| Crystal | Space group | Functional | Remark | Result |
|---|---|---|---|---|
| LiGdW$_{2}$O$_{8}$ (lithium gadolinium tungstate) | #2 | ML-r2SCANh | without LO-TO splitting | highest-frequency Γ mode without LO–TO splitting 960 cm-1 |
| non-crystalline tantalum gallium phosphorus oxide (Ta$_{0.69}$Ga$_{0.23}$P$_{0.08}$O$_{2.27}$) | - | ML-r2SCAN with HSE06's shift | a learned potential made the glass; this method failed a lab check | estimated Tauc band gap 4.82 eV |
| BeO(10$\bar{1}$0) (P6$_{3}$mc) grown on Ca$_{3}$GeO(100) (Imma), lattice match 2 | - | ML-r2SCAN+rVV10 | this method failed a lab check | work of separation 0.76 J/m^2 |
| C$_{7}$H$_{7}$NGa$_{4}$W | #2 | ML-r2SCAN+rVV10 | - | estimated bandgap energy 1.35 eV |